Estimates for ideal, clean interfaces

ML-r²SCAN+rVV10 run on NbB₂(112̄0) covered by HoRh(110) finished: interface separation energy = 3.47 J/m²